Calculated results with some random noise added

approximate DFT-HSE06 gives C on Si's site next to interstitial N in diamond cubic Si in Fd-3m a binding energy (positive if they attract) (C_Si(0) + N_i(-1) → C_Si–N_i(-1)) of 0.93 eV. approximate DFT-HSE06 predicts that a pair made of lithium replacing gallium and sulfur replacing oxygen (Li(Ga)–S(O)) in beta-Ga2O3 has a binding energy (positive if they attract) (Li_Ga(-2) + S_O(0) → Li_Ga–S_O(-2)) of 0.16 eV. approximate DFT-HSE06 gives a pair made of calcium replacing gallium and an interstitial hydrogen atom (Ca(Ga)–H(i)) in wurtzite GaN in P6_3mc a binding energy (positive if they attract) (between neutral defects) of 4.23 eV. approximate DFT-HSE06 predicts that a pair made of phosphorus replacing silicon and an interstitial hydrogen atom (P(Si)–H(i)) in quartz (SiO2) in P3_221 (remark: the host may rearrange around P_Si–H_i(-2)) has a binding energy (positive if they attract) (P_Si(-1) + H_i(-1) → P_Si–H_i(-2)) of -0.07 eV. approximate DFT-HSE06 predicts that a pair made of tantalum replacing zirconium and a vacant oxygen site (Ta(Zr)–Vac(O)) in m-ZrO2 has a binding energy (positive if they attract) (Fermi level at mid-gap) of -0.32 eV. approximate DFT-HSE06 predicts that a pair made of titanium replacing hafnium and zirconium replacing hafnium (Ti(Hf)–Zr(Hf)) in ferroelectric orthorhombic HfO2 (remark: the host may rearrange around Ti_Hf(+2)) has a binding energy (positive if they attract) (Fermi level at the host's own trapped hole's level) of 0.11 eV. approximate DFT-HSE06 gives F on C's site next to Ti on Si's site in 4H-SiC in P63mc a binding energy (positive if they attract) (F_C(+3) + Ti_Si(0) → F_C–Ti_Si(+3)) of 0.74 eV.